Estimated by a model fitted to DFT

Fm-3m Pt(100) on F-43m TbNiSb(100) | estimated r2SCAN+rVV10 (remark: this method failed a lab check: work of separation) | work of separation W_sep: 3.77 J/m²
Fm-3m TbTe(100) on Fm-3m YSe(100) | estimated r2SCAN+rVV10 | work of separation W_sep: 0.56 J/m²
K₂SO₄(001)/CaMg₂Bi₂(101̄1) interface | estimated r2SCAN+rVV10 | work of separation W_sep: 0.42 J/m²
P63/mmc Zr(0001) on P-3m1 MgBr2(0001) | estimated r2SCAN+rVV10 (remark: this method failed a lab check: work of separation) | work of separation W_sep: 0.39 J/m²
TaB(001)/LiI(100) interface | estimated r2SCAN+rVV10 (remark: this method failed a lab check: work of separation) | work of separation W_sep: 1.06 J/m²
Pb(001)/Ta-terminated Ta₂B(001) (CuAl2 type) | estimated r2SCAN+rVV10 (remark: this method has passed no lab check, and failed one on pairs that react) | work of separation W_sep: 2.44 J/m²
Ta₂C(101̄0)/BAs(100) interface | estimated r2SCAN+rVV10 (remark: this method failed a lab check: work of separation) | work of separation W_sep: 4.08 J/m²
LuIr₂(110)/Fe(111) interface | estimated r2SCAN+rVV10 | work of separation W_sep: 4.24 J/m²
IrF₃(011̄2)/triclinic HfZrO₄(001) [baddeleyite (001)] interface | estimated r2SCAN+rVV10 | work of separation W_sep: 2.58 J/m²
FePt(101)/SrSiO₃(111̄) interface | estimated r2SCAN+rVV10 (remark: this method failed a lab check: work of separation) | work of separation W_sep: 0.77 J/m²
Ti₂C(100)/Tb(0001) interface | estimated r2SCAN+rVV10 | work of separation W_sep: 2.61 J/m²
Ta₃B₂(100)/NdHg(110) interface | estimated r2SCAN+rVV10 | work of separation W_sep: 2.97 J/m²
Mg(101̄0)/Nb₄O₅(101) interface | estimated r2SCAN+rVV10 | work of separation W_sep: 1.94 J/m²
Fddd RuAl2(111) on Fm-3m Mg2Si(110) | estimated r2SCAN+rVV10 | work of separation W_sep: 1.83 J/m²
NbRh₃(100)/ZrTe(101̄0) interface | estimated r2SCAN+rVV10 | work of separation W_sep: 2.64 J/m²
W₂B(211)/SnSe(100) (Pnma) interface | estimated r2SCAN+rVV10 (remark: this method failed a lab check: work of separation) | work of separation W_sep: 2.08 J/m²
ZrSi₂(021)/MnAs(101̄0) interface | estimated r2SCAN+rVV10 | work of separation W_sep: 1.82 J/m²
Ir(100)/MoO₃(100) interface | estimated r2SCAN+rVV10 (remark: this method failed a lab check: work of separation) | work of separation W_sep: 1.29 J/m²
W₂C(010)/Au(110) interface | estimated r2SCAN+rVV10 | work of separation W_sep: 3.19 J/m²
CoB(001)/LaPd₃(111) interface | estimated r2SCAN+rVV10 | work of separation W_sep: 3.68 J/m²
KPrS₂(0001)/InP(111)B interface | estimated r2SCAN+rVV10 | work of separation W_sep: 0.54 J/m²
Bi(0001)/Y-terminated YB₂(0001) (aluminium diboride type) | estimated r2SCAN+rVV10 (remark: this method has passed no lab check, and failed one on pairs that react) | work of separation W_sep: 1.24 J/m²
Rh(001)/TiSi₂(111) (C49 structure) | estimated r2SCAN+rVV10 (remark: this method has passed no lab check, and failed one on pairs that react) | work of separation W_sep: 4.94 J/m²
TiAl₃(001)/MnS(100) interface | estimated r2SCAN+rVV10 (remark: this method failed a lab check: work of separation) | work of separation W_sep: 2.14 J/m²